Estimated by a model fitted to DFT

crystal & symmetry & system & method & remark & result \\
\hline
zinc-blende InP & F-43m & first-neighbour pair formed by Ni at an interstitial site and the Ga_P substitutional defect & surrogate HSE06 & shallow levels aren't counted & ε(-1/-2) referenced to the valence band edge 1.28 eV \\
bixbyite Y2O3 & - & Cl on O's site next to Si on Y's site & estimated HSE06 & shallow levels aren't counted & (+4/+2) level measured from the valence band maximum 0.31 eV \\
monoclinic HfO2 & - & single Hf vacancy in the first coordination shell of Si on the O sublattice & ML-estimated HSE06 & shallow levels aren't counted & E(-4/-6) − E_VBM 4.64 eV \\
GeO2 & - & interstitially diffusing Nb [+3], rutile & ML-r2SCAN & - & migration barrier 1.83 eV \\
bulk 2H-MoS2 & - & Ta interstitial with charge +1 & estimated HSE06 & - & long-range migration barrier 1.5 eV \\
rutile SnO2 & - & complex of tin-site gallium and vanadium at an interstitial site & ML-predicted HSE06 & - & binding energy E_b (positive means attraction) for Ga_Sn^- + vanadium_i^3+ ⇌ (Ga_Sn–vanadium_i)^2+ 2.02 eV \\
Ge & Fd-3m & Hf migration by the interstitial mechanism, diamond-cubic, charge 0 & ML-predicted HSE06 & - & energy barrier for diffusion (excluding formation) 1.89 eV \\
La2O3 & P-3m1 & vacancy-mediated Se_O (V_O partner) with charge 0, hexagonal & ML-estimated r2SCAN & - & migration barrier 2.73 eV \\
h-BN & P63/mmc & Al_B-Cd_B pair & ML-estimated HSE06 & - & association energy for Al_B(0) + Cd_B(0) → Al_B–Cd_B(0) 0.43 eV \\
bixbyite In2O3 & - & F_O-Li_i pair & ML-HSE06 & - & binding energy in the neutral charge state -0.35 eV \\
3C-SiC & - & C substituting for Si adjacent to the Ga_Si substitutional defect & estimated HSE06 & shallow levels aren't counted & energy of the 0/-1 transition above the valence band top 0.49 eV \\
wurtzite ZnO & - & Ge occupying one Zn site with S on the O sublattice as its nearest neighbour & ML-predicted HSE06 & - & binding energy (positive if they attract) (Ge_Zn(+1) + S_O(0) → Ge_Zn–S_O(+1)) 0.02 eV \\
crystalline InGaZnO4, with Ga and Zn ordered in rows & - & nearest-neighbor pair of substitutional Sn on the Ga sublattice and La substituting for Ga & ML-HSE06 & - & binding energy for La_Ga(+1) + Sn_Ga(+1) → La_Ga–Sn_Ga(+2) -0.17 eV \\
2H-WSe2 & - & nearest-neighbor pair of F in place of one Se atom and Ba on the W site & ML-estimated HSE06 & - & binding energy for all-neutral constituents 2.52 eV \\
wurtzite GaN & - & I on N's site next to interstitial Be & estimated HSE06 & - & binding energy for E_F pinned at the conduction band's bottom 0.59 eV \\
cubic CaF$_2$ & - & vanadium at an interstitial site paired with a Ca interstitial & ML-HSE & shallow levels aren't counted & transition level above valence band (+4/+3) 4.6 eV \\
HfZrO4 & Pc & complex of substitutional Ga on the Zr sublattice and Ti at a Hf site, an ordered alloy & surrogate HSE06 & - & binding energy for E_F pinned at the conduction band's bottom -0.57 eV \\
ZnSe & F-43m & Hf migration by the vacancy mechanism, zinc-blende, on Zn's site, paired with a vacancy of Zn, charge -2 & ML-predicted HSE06 & - & kinetic barrier to long-range diffusion 1.66 eV \\
quartz (SiO2) & P3221 & interstitial Na beside a F atom occupying an O site & ML-estimated HSE06 & - & binding energy when E_F lies at the conduction band's bottom 0.1 eV \\
α-Al2O3 & R-3c & Si_Al-Te_O pair & ML-predicted HSE06 & - & stabilization energy of the pair in Si_Al(-1) + Te_O(0) → Si_Al–Te_O(-1) 1.35 eV \\
zinc-blende CdTe & - & complex of a Ca_Cd substitution and potassium on the cadmium site & ML-estimated HSE06 & - & energy gain upon Ca_Cd(0) + K_Cd(-1) + h⁺ → Ca_Cd–K_Cd(0) 0.06 eV \\
monoclinic ZrO2 & P21/c & In on Zr's site next to interstitial vanadium (V, which isn't a vacancy) & ML-predicted hybrid DFT (HSE06) & shallow levels aren't counted & transition level ε(2-/3-) measured from the VBM 5.16 eV \\
Sc2O3 & Ia-3 & interstitial Sb atoms in the +3 charge state, bixbyite & ML-HSE06 & - & migration enthalpy 1.88 eV \\
zinc-blende GaAs & - & Al on the Ga site paired with Be at a Ga site & ML-HSE06 & - & binding energy with the Fermi level at the valence band's top -0.02 eV \\
cuprite Cu2O & - & In on Cu's site next to Lu on Cu's site & ML-HSE06 & shallow levels aren't counted & transition level below conduction band (+2/+1) 0.89 eV \\
bcc Ta & - & mobile interstitial F & ML-r2SCAN & - & hopping barrier for long-range diffusion 0.79 eV \\
ZnS & F-43m & Ta in interstitial configuration, q = +2, zinc-blende & ML-r2SCAN & - & rate-limiting migration barrier 1.16 eV \\
TiO2 & I41/amd & Pd atom at an interstitial site with charge +3, anatase & ML-predicted HSE06 & - & rate-limiting migration barrier 1.24 eV \\
diamond cubic Si & - & complex of substitutional Ag on the Si sublattice and C at a Si site & ML-HSE06 & - & binding energy (attraction positive) for Ag_Si(-1) + C_Si(0) → Ag_Si–C_Si(-1) 0.91 eV \\
HfSiO4 & I41/amd & Ga_Hf-Y_Hf complex & ML-HSE06 & - & binding energy in the neutral charge state 0.7 eV \\
GaSb & F-43m & vacancy-assisted Mn on Ga sites (with V_Ga) with charge +2, zinc-blende & ML-estimated HSE06 & - & migration barrier 1.65 eV \\
B3 AlAs & - & fluorine in place of one arsenic atom next to a hafnium atom occupying an aluminum site & ML-HSE06 & - & stabilization energy of the pair in F_As(+2) + Hf_Al(+1) → F_As–Hf_Al(+3) -0.29 eV \\